These calculated values have been blurred a little, so none is exact.

As for a complex of hafnium-site aluminum and hafnium-site silicon (AlHf–SiHf) in ZrHfO4 (#7, an ordered alloy) (remark: the host may rearrange around Al_Hf–Si_Hf(+1)), the E(+/0) - E_VBM with approximate r²SCAN comes out at about 0.4 eV.
Applied to a complex of gallium-site titanium and a vacant oxygen site (TiGa–VO) in beta-Ga2O3, approximate HSE06 gives the E(+/0) - E_VBM as about 3.03 eV.
In approximate HSE06, the E(+/-) - E_VBM associated with a complex of arsenic-site nitrogen and a vacant arsenic site (NAs–VAs) in cubic GaAs (remark: N_As–v_As can rearrange into a lower defect) is 0.57 eV.
Result for a complex of oxygen-site fluorine and a vacant silicon site (FO–VSi) in sinoite (Si2N2O) (remark: the host may rearrange around F_O–v_Si(0)), approximate HSE06 level, E(0/-) - E_VBM: 2.58 eV.
Q: What is the approximate HSE06 E(2-/3-) - E_VBM for a complex of yttrium-site calcium and yttrium-site germanium (CaY–GeY) in cubic Y2O3 (#206) (remark: some electrons of Ca_Y–Ge_Y(-3) may be the host's own)? A: 5.75 eV.
Using approximate HSE06, we find that the E(2+/+) - E_VBM for a complex of zirconium-site germanium and zirconium-site titanium (GeZr–TiZr) in baddeleyite (ZrO2) (remark: the host may rearrange around Ge_Zr–Ti_Zr(+2)) is 0.31 eV.
The value we adopt for the approximate HSE06 E(0/3-) - E_VBM of a vacancy of Si next to interstitial H in ZrSiO4 (I41/amd) (remark: the host may rearrange around v_Si–H_i(0)) is 2.77 eV.
We consider a complex of nitrogen-site oxygen and aluminum-site zirconium (ON–ZrAl) in wurtzite AlN, for which the approximate PBE0 E(-/2-) - E_VBM is 6.0 eV.
Property: E(2+/0) - E_VBM; system: a complex of a substitutional bismuth dopant and an interstitial hydrogen atom (Bi(Si)–H(i)) in diamond cubic Si (remark: at or just beyond a band edge in HSE06); approximate HSE06 value: about -0.26 eV.
Result for aluminum-site iron (FeAl) in wurtzite AlN (#186), approximate HSE06 level, E(+/0) - E_VBM: about 0.09 eV.
The approximate r²SCAN data give the E(0/-) - E_VBM for Cu on Zn's site next to Na on Zn's site in wurtzite ZnO (P63mc) as about 0.4 eV.
The E(2+/+) - E_VBM that approximate HSE06 assigns to a complex of silicon-site magnesium and an interstitial sodium atom (Mg(Si)–Na(i)) in alpha-quartz SiO2 (remark: the host may rearrange around Mg_Si–Na_i(+2); the host may rearrange around Mg_Si–Na_i(+1)) is 0.67 eV.
Within approximate HSE06, the E(2+/+) - E_VBM for Al vacancy in rhombohedral LaAlO3 (R-3c) (remark: the host may rearrange around v_Al(+2); the host may rearrange around v_Al(+1); a lower state of v_Al(+2) may be missing) comes to about 0.7 eV.
We report the approximate PBE0 E(-/2-) - E_VBM for a complex of hafnium-site scandium and hafnium-site tantalum (ScHf–TaHf) in monoclinic HfO2 (#14) as about 5.79 eV.
What does approximate r²SCAN give for the E(0/-) - E_VBM of silicon-site boron (BSi) in hafnon (HfSiO4)? 0.71 eV.
According to approximate r²SCAN, the E(0/-) - E_VBM for a complex of carbon-site chlorine and a carbon interstitial (Cl(C)–C(i)) in 4H-SiC (remark: Cl_C–C_i(0) has rearranged away from the named sites; Cl_C–C_i(-1) has rearranged away from the named sites) equals 2.30 eV.
The approximate r²SCAN E(2+/0) - E_VBM for a complex of hafnium-site lanthanum and oxygen-site nitrogen (LaHf–NO) in ZrHfO4 (#7, an ordered alloy) is about 1.16 eV.
